Properties predicted by machine learning (not simulated directly):

Formula  Symmetry  Functional  Band center of the strongest IR absorption [cm⁻¹]
CaTi12V4Ag8O39  P1  ML-r²SCAN  467
CaO₂Sr  P3₁21, #152  ML-r²SCAN  291
BeS₂Zn  Pna2₁, #33  ML-r²SCAN  515
Cu₅O₁₅SnZr₄  Cm, #8  ML-r²SCAN  411
BaO₁₂Y₆Zn₂  P6̄, #174  ML-r²SCAN  253
Mn₄O₉Sb₂  Pbcn, #60  ML-r2SCAN+U and HSE06  486
Au₂O₅Sr₂  Pbcm, #57  ML-r2SCAN+U and HSE06  601
uranic oxide  F4̄3m, #216  ML-r²SCAN  485
Be₃Cd₂Se₃Te₃Zn  P2, #3  ML-r2SCAN+rVV10 and r2SCAN  450
Ba2FePS5  Pnma  ML-r2SCAN+rVV10 and PBEsol+U  464
Co₃FeMg₁₆O₂₀  P2₁/c, #14  ML-r2SCAN+U and HSE06  393
calcium selenite  P2₁, #4  ML-r2SCAN and HSE06  713